Predictions of a model fitted to DFT for possibly hypothetical materials (not first-principles results).

* vanadium metal (V) [I4̄3m], isolated Mn impurity: ML-r²SCAN heat of solution from its element -0.30 eV
* platinum (Pt), isolated La impurity: ML-r²SCAN heat of solution from its element -2.50 eV
* iridium (Ir) [Fm3̄m], isolated Se impurity: ML-r²SCAN heat of solution from its element 2.83 eV
* aluminium (Al) [P6₃/mmc], isolated Cr impurity: ML-r²SCAN heat of solution from its element -0.23 eV
* ruthenium metal (Ru) [P6₃/mmc], isolated Ag impurity: ML-r²SCAN heat of solution from its element 2.03 eV
* Cr [Im-3m], dilute Ba solute: ML-r²SCAN heat of solution from its element 6.54 eV
* palladium (Pd), isolated Ca impurity: ML-r²SCAN heat of solution from its element -1.88 eV
* lanthanum metal (La) [P6₃/mmc], isolated Si impurity: ML-r²SCAN heat of solution from its element -1.04 eV